Ni(111) in contact with Mo-terminated MoC(0001) by ML-r²SCAN+rVV10 (remark: this method failed a lab check) → work of separation (WoS) 5.02 J m-2